Machine-learning estimates, not calculations

4H-SiC, 1NN complex of the Sb-on-Si substitution with one H atom in an interstitial position
functional: ML-predicted HSE06
remark: shallow levels aren't counted
transition level above valence band (+2/0): 1.25 eV

θ-Al2O3, vacancy on the Al site next to the Al vacancy
functional: ML-predicted HSE06
remark: shallow levels aren't counted
thermodynamic charge transition level (-3/-4) from the valence band: 2.63 eV

HfZrO4 (Pc), complex of As replacing a Hf atom and Re replacing a Hf atom, an ordered alloy
functional: ML-HSE06
remark: shallow levels aren't counted
transition level above valence band (-1/-2): 4.62 eV

Y2O3 (Ia-3), mobile interstitial N [+3], bixbyite
functional: ML-predicted r2SCAN
migration barrier: 1.02 eV

β-Ga2O3 (C2/m), complex of Re replacing a Ga atom and interstitial Ga
functional: estimated HSE06
binding energy (Fermi level at the conduction band's bottom): 1.26 eV

bixbyite In2O3, nearest-neighbor pair of a V_In vacancy and a vacant In site
functional: ML-predicted HSE06
binding energy when E_F lies at the host's own trapped hole's level: 0.28 eV

fluorite CaF2, vacancy on the F sublattice paired with interstitial vanadium
functional: estimated DFT-HSE06
remark: shallow levels aren't counted
transition level above valence band (+1/0): 7.45 eV

Si-I, pair made of H at an interstitial site and vanadium at an interstitial site
functional: surrogate HSE06 hybrid DFT
binding energy of the complex for H$_{\mathrm{i}}$ (q = 0) + vanadium$_{\mathrm{i}}$ (q = +1) → (H$_{\mathrm{i}}$-vanadium$_{\mathrm{i}}$) (q = +1) (positive if bound): 1.86 eV